# Learned estimates of DFT results for real and hypothetical materials (not simulated directly)

At the ML-DFT-r2SCAN level, monoclinic O4 Pd1 Sr2 (#13) shows a K$_{0}$ of 111 GPa.
According to ML-DFT-r2SCAN, monoclinic Ag3 Ru1 S8 (#14) has a K$_{0}$ of 64 GPa.
At the ML-DFT-r2SCAN level, monoclinic Ga1 In1 K2 Sb4 (#9) shows a K$_{0}$ of 25.5 GPa.
According to ML-r2SCAN+rVV10, orthorhombic C$_{14}$H$_{6}$CuN$_{7}$ (#20) has a K$_{0}$ of 17.2 GPa.